## 1L PdSe2 in contact with CoSi2(111)
ML-r²SCAN+rVV10 results
ideal work of separation (unrelaxed): 2.1 J m-2

## 1L PdS2 in contact with Ti(0001)
ML-r²SCAN+rVV10 results
ideal work of separation (unrelaxed): 6.9 J m-2

## monolayer HfS2 on Mo(110)
ML-r²SCAN+rVV10 results
ideal work of separation (unrelaxed): 2.1 J m-2

## 1L GaSe in contact with ZrSiS
ML-r²SCAN+rVV10 results
ideal work of separation (unrelaxed): 0.3 J m-2